Estimates, from a fitted model

# ML-estimated total thermal conductivity [W/(m K)]; ML-estimated Young modulus [GPa]; ML-estimated atomic volume [Å³]; ML-estimated coefficient of linear thermal expansion [10⁻⁶/K]
GaCs3AsP = 0.67 20.6 38.2 27.7
orthorhombic KGe2N3 (Cmc2_1) = 13 205 13.35 7.6
ZrNa2O3 = 4.2 134 12.64 18.1
Cs2LiGaSb2 = 0.9 31.6 34.4 24.8
KLuTe2O8 = 3.1 104 13.79 11.3
monoclinic AgS2Tl3 (P2_1/c) = 0.45 25.4 25.8 21.2
cubic Zn0.93Be0.07Te (F-43m) = 6.1 63 27.6 8.5
Cu0.2Mg0.8SiN2Yb0.02O0.03 = 12 249 10.97 3.9
Ni0.4Zn1.6PdO4 = 3.7 157 10.54 9.9
orthorhombic FeNa2H2Cl5O (Pnma) = 1.3 23.8 19.29 24.6
hexagonal Al0.89Fe0.05Hf1.95 (P6/mmm) = 13 165 19.89 9.0
AlO3 = 12 244 9.31 11.0
Bi6S0.5Se0.5 = 0.8 39.2 32.5 16.2
Co5La3O12 = 4.3 166 11.84 10.1
rhombohedral Sn2Pt3Te2 (R-3m) = 13 81 22.0 13.1
Mg2Si0.06Ge0.94 = 4.7 103 21.7 14.7
Zn0.6Ca0.4O = 5.6 117 12.83 9.9
CuCeAs2 = 7.3 110 20.0 14.6
CdAs2F12 = 1.5 25.5 13.96 20.9
Li5K4Te3AsSe3 = 0.8 28.6 27.4 28.3
AlAgSeO = 1.1 68 17.08 11.2
Li2TiSO6 = 2.9 112 10.82 15.1
orthorhombic PF3 (Ama2) = 1.7 9.4 17.52 35.5
Li3GaB4O9 = 3.3 97 9.59 16.3
AlKS2 = 2.3 30.7 25.1 22.3
CaSiAg2Se4 = 0.49 37.7 23.9 14.5
Pd4Sc2Na4O13 = 3.8 144 11.45 14.9
ZnSr2P2 = 2.1 77 25.5 13.5
Bi2Co2Ba = 8.0 59 24.8 15.2
Cs4PbCl5.1Br0.9 = 0.28 15.9 38.8 36.1
ScAsO3 = 4.7 90 14.04 11.6
tetragonal AgNdS2 (I-42d) = 1.0 70 22.2 14.0